{"formula": "Ti2Pt2CoSb", "sg": "I-42d", "xc": "ML-DFT-r2SCAN", "remark": "without LO-TO splitting", "top optical phonon [cm-1]": 264}
{"formula": "Cu₂MgO₁₈Pt₆Sr₃", "sg": "C2/c", "xc": "ML-DFT-r2SCAN", "remark": "without LO-TO splitting", "top optical phonon [cm-1]": 666}
{"formula": "LiSn(HAsO4)F", "sg": "Pnma", "xc": "ML-r2SCAN+rVV10", "remark": "without LO-TO splitting", "top optical phonon [cm-1]": 3631}
{"formula": "NiO₅Sr₄", "sg": "Cmcm", "xc": "ML-r2SCAN+U", "remark": "without LO-TO splitting", "top optical phonon [cm-1]": 548}
{"formula": "Cu₂S₅Sr₂U", "sg": "C2/m", "xc": "ML-DFT-r2SCAN", "remark": "without LO-TO splitting", "top optical phonon [cm-1]": 327}
{"formula": "MnO₂₄P₆Zr₄", "sg": "R3̄", "xc": "ML-r2SCAN+U", "remark": "without LO-TO splitting", "top optical phonon [cm-1]": 1255}
{"formula": "Ni₂RbSe₃", "sg": "Cmcm", "xc": "ML-DFT-r2SCAN", "remark": "without LO-TO splitting", "top optical phonon [cm-1]": 303}
{"formula": "AlBeGaO₄", "sg": "R3̄", "xc": "ML-r2SCANh", "remark": "without LO-TO splitting", "top optical phonon [cm-1]": 957}
{"formula": "IrLa₃S₆", "sg": "R3̄", "xc": "ML-DFT-r2SCAN", "remark": "without LO-TO splitting", "top optical phonon [cm-1]": 339}
{"formula": "Ba2Pd3O8", "sg": "R-3m", "xc": "ML-DFT-r2SCAN", "remark": "without LO-TO splitting", "top optical phonon [cm-1]": 593}
{"formula": "Ir₄Mn₉Pt₂V₃", "sg": "P4/mmm", "xc": "ML-DFT-r2SCAN", "remark": "without LO-TO splitting", "top optical phonon [cm-1]": 294}
{"formula": "O₈P₂Pt₃", "sg": "P3̄m1", "xc": "ML-r2SCAN+rVV10", "remark": "without LO-TO splitting", "top optical phonon [cm-1]": 1201}
{"formula": "ScSe₄Tl₂Y", "sg": "P1̄", "xc": "ML-r2SCAN+rVV10", "remark": "without LO-TO splitting", "top optical phonon [cm-1]": 236}
{"formula": "Mg2P2O7", "sg": "C2/m", "xc": "ML-DFT-r2SCAN", "remark": "without LO-TO splitting", "top optical phonon [cm-1]": 1214}
{"formula": "Cs₂PtV(CH)₆", "sg": "P1̄", "xc": "ML-DFT-r2SCAN", "remark": "without LO-TO splitting", "top optical phonon [cm-1]": 3064}
{"formula": "FeGaGeO₅", "sg": "C2/c", "xc": "ML-DFT-r2SCAN", "remark": "without LO-TO splitting", "top optical phonon [cm-1]": 837}
{"formula": "K7CsNb8O16F16", "sg": "Pm", "xc": "ML-r2SCANh", "remark": "without LO-TO splitting", "top optical phonon [cm-1]": 967}
{"formula": "BaF₆Pb₂", "sg": "P3̄m1", "xc": "ML-r2SCAN+U", "remark": "without LO-TO splitting", "top optical phonon [cm-1]": 339}
{"formula": "Nd₄O₁₉Os₆", "sg": "I23", "xc": "ML-r2SCANh", "remark": "without LO-TO splitting", "top optical phonon [cm-1]": 766}
{"formula": "BaIn₂Nd₂O₇", "sg": "P4₂/mnm", "xc": "ML-DFT-r2SCAN", "remark": "without LO-TO splitting", "top optical phonon [cm-1]": 677}
{"formula": "Co₃O₈Rb₈", "sg": "I4̄", "xc": "ML-DFT-r2SCAN", "remark": "without LO-TO splitting", "top optical phonon [cm-1]": 690}
{"formula": "Li₂Si₂O₅·10H₂O", "sg": "C2", "xc": "ML-r2SCAN+rVV10", "remark": "without LO-TO splitting", "top optical phonon [cm-1]": 3672}
{"formula": "Al3GaPbSe2S5", "sg": "P-1", "xc": "ML-r2SCAN+rVV10", "remark": "without LO-TO splitting", "top optical phonon [cm-1]": 499}
{"formula": "Mo₆Ni₅O₂₆Se", "sg": "P4bm", "xc": "ML-r2SCAN+U", "remark": "without LO-TO splitting", "top optical phonon [cm-1]": 1016}
{"formula": "Br₄SeTl₆", "sg": "P4/mnc", "xc": "ML-r2SCAN+rVV10", "remark": "without LO-TO splitting", "top optical phonon [cm-1]": 137}
{"formula": "Cr₂Mo₃O₁₂", "sg": "Pbcn", "xc": "ML-r2SCAN+U", "remark": "without LO-TO splitting", "top optical phonon [cm-1]": 1023}
{"formula": "HoN₆NdW₂", "sg": "R3", "xc": "ML-r2SCANh", "remark": "without LO-TO splitting", "top optical phonon [cm-1]": 962}
{"formula": "BBe₂N₉Nb₄", "sg": "Cmcm", "xc": "ML-DFT-HSE06", "remark": "without LO-TO splitting", "top optical phonon [cm-1]": 1148}
{"formula": "Mg₂MoO₈Sb", "sg": "P3m1", "xc": "ML-r2SCAN+U", "remark": "without LO-TO splitting", "top optical phonon [cm-1]": 908}
{"formula": "Al₃Mn₂Si₃", "sg": "Cmcm", "xc": "ML-DFT-r2SCAN", "remark": "without LO-TO splitting", "top optical phonon [cm-1]": 479}
{"formula": "CrMoNa₂O₄", "sg": "P2/m", "xc": "ML-r2SCAN+U", "remark": "without LO-TO splitting", "top optical phonon [cm-1]": 603}
{"formula": "Ba₂P₄SiTi", "sg": "C2", "xc": "ML-DFT-r2SCAN", "remark": "without LO-TO splitting", "top optical phonon [cm-1]": 494}